Surrogate-model predictions

Calculations on a complex of a vacant oxygen site and interstitial nitrogen in β-Ga2O3 with estimated HSE06 (remark: shallow levels aren't counted) yield a thermodynamic +1/-1 level above the valence band of 3.59 eV.

Calculations on a C interstitial paired with an O_i interstitial in wurtzite BeO with ML-predicted HSE06 (remark: shallow levels aren't counted) yield a (-1/-2) level measured from the valence band maximum of 6.03 eV.